Estimates, from a fitted model

For each compound: ML-estimated shear modulus [gigapascals]; ML-estimated enthalpy of formation [eV/atom]; ML-estimated bulk modulus [GPa]; ML-estimated point of fusion [K]; ML-estimated coefficient of thermal conductivity [W/(m K)]
V2Zn2CrPO11: 41.3 -2.30 100 1398 2.20
Al10Zn3Co2O20: 104 -2.98 220 2075 6.3
Pd2PtIn (space group Fm-3m): 54 -0.47 180 1667 80
Cl6K3La: 8.0 -2.43 17 939 1.04
HoBAu: 60 -0.65 140 1788 15.4
Mg3P0.398Sb0.597Bi0.995Te0.01: 17.3 -0.46 46 1182 1.17
Sr0.7Ca0.3Tl2Ge2: 17.8 -0.26 46 823 9.5
Mn2.43Fe0.47Ca0.12Al1.98Si3O11.52S0.48: 87 -2.87 160 1653 3.80
GePd3: 55 -0.49 180 1407 3.82
Nd2SrFe2O7: 74 -2.89 160 1975 3.71
SrFeSi2O6 (space group C2/c): 54 -2.95 110 1604 3.18
NaGa(TeO4)2: 62 -1.50 120 1236 6.2
CaKF3: 28.1 -3.74 50 1409 4.44
Eu0.83K0.17Mn2As2: 29.3 -0.78 44 1509 3.07
Er2Mg3In3Ag3S12: 19.8 -1.20 62 1414 1.15
RuNi3: 93 0.05 220 1600 63
Zn2NiTe3: 21.0 -0.41 48 1164 2.58
Ta0.92Mo0.08C0.98: 218 -0.70 350 3757 35.3
Zn2Sb2O7 (space group Fd-3m): 91 -1.70 190 1635 4.25
BaMgFe4O8: 44.4 -2.15 100 1757 4.19
Nb0.9044Co0.0476B2: 220 -0.72 290 3162 76
Si3Ta4Al: 117 -0.54 210 2357 17.5
Zr3Si0.29Ge0.71C2: 116 -1.00 170 2643 23.3
Cs2LiCl3: 9.0 -2.25 19 774 0.62